Output of a DFT surrogate for known or invented materials (not simulated directly):

We ran ML-r²SCAN on Ga3GePt8Y3Zr (space group P63/mmc) and found that its spin-orbit-corrected cohesive energy E_coh is 5.53 eV/atom.

When Ca8Zn12Cu3NiF16 (space group I-4m2) is calculated with ML-r²SCAN, the spin-orbit-corrected cohesive energy E_coh is 3.82 eV/atom.

We ran ML-r²SCAN on Hf5Si4Sn6 (space group Pmmm) and found that its spin-orbit-corrected cohesive energy E_coh is 4.77 eV/atom.

We ran ML-r²SCAN on AlB2Co2 (space group I41/amd) and found that its spin-orbit-corrected cohesive energy E_coh is 5.35 eV/atom.

We ran ML-r²SCAN on La2CoIr3Ga4 (space group P3) and found that its spin-orbit-corrected cohesive energy E_coh is 4.92 eV/atom.

When Fe6Hf3Pd5Pt (space group R-3) is calculated with ML-r²SCAN, the spin-orbit-corrected cohesive energy E_coh is 5.18 eV/atom.

When Mo2O7Sr (space group P21/c) is calculated with ML-r²SCAN, the spin-orbit-corrected cohesive energy E_coh is 5.73 eV/atom.

We ran ML-r2SCAN+rVV10 on Y4ScSb5 (space group I4/m) and found that its spin-orbit-corrected cohesive energy E_coh is 4.84 eV/atom.

We ran ML-r2SCAN+rVV10 on As4Te3 (space group R-3m) and found that its spin-orbit-corrected cohesive energy E_coh is 2.67 eV/atom.

When Fe2La3V4 (space group P-1) is calculated with ML-r²SCAN, the spin-orbit-corrected cohesive energy E_coh is 4.23 eV/atom.

We ran ML-r²SCAN on Ir4Mg2Pt2Sc9 (space group R-3m) and found that its spin-orbit-corrected cohesive energy E_coh is 5.36 eV/atom.

When Ga5IrRu4 (space group P4/mmm) is calculated with ML-r²SCAN, the spin-orbit-corrected cohesive energy E_coh is 4.82 eV/atom.

We ran ML-r2SCAN+rVV10 on CaSbSe3Y (space group P21) and found that its spin-orbit-corrected cohesive energy E_coh is 4.52 eV/atom.

We ran ML-r²SCAN on ZrRhS2 (space group R-3m) and found that its spin-orbit-corrected cohesive energy E_coh is 5.39 eV/atom.

We ran ML-r²SCAN on Fe2MnSc6 (space group P-62m) and found that its spin-orbit-corrected cohesive energy E_coh is 4.04 eV/atom.

When Y6TeSe3O2 (space group I4/mmm) is calculated with ML-r²SCAN, the spin-orbit-corrected cohesive energy E_coh is 5.59 eV/atom.